Learned estimates of DFT results for known or invented materials

ML-r2SCAN meta-GGA run on Ba2KP5O15 (Pc) finished: ΔH_f = -2.69 eV per atom
ML-r2SCAN meta-GGA run on Ta3Ge (210) surface (Pm-3n) finished: specific surface energy = 2.23 J/m^2